Machine-learning estimates, not calculations

With estimated r2SCAN+rVV10, we obtain for Cmcm ZrSi2(001) on I-42d AgAlTe2(110) (remark: this method failed a lab check: work of separation) a work of separation of 1 J/m².
Calculations on Cmcm ZrSi(001) on P4/mmm NbIr(100) with estimated r2SCAN+rVV10 yield a work of separation of 4.1 J/m².
Calculations on a SmRh (100)/MgSc2S4 (100) stack with estimated r2SCAN+rVV10 (remark: this method failed a lab check: work of separation) yield a work of separation of 2 J/m².
Calculations on a LiC (011)/Ca2SnO4 (010) stack with estimated r2SCAN+rVV10 yield a work of separation of 1.5 J/m².